# Estimates from a network trained on simulations for materials that may not exist

ML-HSE run on potassium gold protactinium telluride KAuPaTe₃ (Cmcm) finished: estimated minimum vertical gap between the valence and conduction bands = 1.8 eV
ML-r²SCAN shifted to the HSE06 gap run on copper iridium sulfide CuIrS₂ (P2₁/m) finished: estimated absorption onset relative to the band gap = 0.29 eV
ML-r²SCAN+rVV10 run on N₁₈H₁₈Bi₂Br₆S₄ (P-1) finished: transverse contraction ratio = 0.29
ML-r²SCAN shifted to the HSE06 gap run on NdCsTeSe (R3m) finished: ideal solar cell efficiency for a 0.5 μm thick absorber with direct absorption only = 6 %